* W2RuIr5 (Amm2, no. 38): ML-r²SCAN unscreened plasma frequency 4.69 eV
* Ba16GeO17 (P2_1/m, no. 11): ML-HSE06 predicted E_g 2.22 eV
* Pnna GeAsSe(001) on Fdd2 Ba3P4(100): ML-r2SCAN+rVV10 with HSE06 band edges E_v(GeAsSe) - E_v(Ba3P4) -0.89 eV
* Ca3Mg3Mn5F26 (Pca2_1, no. 29): ML-r2SCAN+U predicted E_g 1.34 eV
* Sc4Te3 (Cmmm, no. 65): ML-r²SCAN ρ(300 K) 82 μΩ-cm
* InP/Hg0.6875Zn0.3125S0.875Te0.125 heterostructure, strained to Ge (001): ML-HSE06 + SOC (remark: this method failed a lab check) E_c(Hg0.6875Zn0.3125S0.875Te0.125) - E_c(InP) -0.82 eV
* Au alloyed with Zn (T = 550 K): ML-r²SCAN intergranular segregation free energy -0.18 eV
* LiHgPO4(110) surface (P-42_1m, no. 113), from the bulk band edges: ML-HSE06 VBM depth below vacuum 8.01 eV
* Sb(0001) deposited on lithiophosphate-structured Li3PO4(110): ML-r2SCAN+rVV10 (remark: this method failed a lab check) ideal work of separation (W_sep) 0.21 J/m²
* Mg4MnTe4Se(110) surface (I-4, no. 82), from the bulk band edges: ML-r2SCAN+rVV10 VBM depth below vacuum 6.12 eV
* magnesium orthosilicate (R-3m, no. 166): ML-r2SCAN, quasi-harmonic to first order α_V/3 at 300 K (r2SCAN) 8.5 ppm/°C
* yttrium borohydride (Fm-3c, no. 226): ML-r²SCAN m_h 1.22 mₑ